Estimates, from a fitted model

For each compound: ML-estimated fundamental band gap [electronvolts]; ML-estimated Debye θ [K]; ML-estimated formation enthalpy [eV/at.]; ML-estimated total thermal conductivity [W m⁻¹ K⁻¹]
WHfNa2O6 3.51 437 -2.72 2.5
ZnCd2S3 2.72 249 -0.85 5.6
BaGd2O4 4.92 345 -3.56 1.8
TeO 2.18 221 -0.81 4.3
H0.1Zn0.9Ge1.06Ga0.94N3 3.10 577 -0.48 13
Zn0.06Mn0.94Ga2Se4 2.54 238 -0.79 2.7
Se0.84Te0.16 1.52 159 -0.01 1.2
CeB0.2Ga0.8N2 2.66 443 -1.32 4.7
Rb3Ta9(TeO8)4 3.77 324 -2.51 1.9
AlCd2AgS4 2.56 237 -0.82 1.2
Bi3HI10 1.65 102 -0.32 0.40
Ag2ZnGeSe4 1.61 197 -0.39 0.59
Cd5Rb2Sb4 0.41 143 -0.31 0.9
In2CuAsTe2 0.69 210 -0.32 3.3
Na2EuSn0.1Ge0.9Te4 1.47 152 -0.97 0.73
Cr0.8V0.2NbO4 (#136) 2.00 598 -2.69 3.5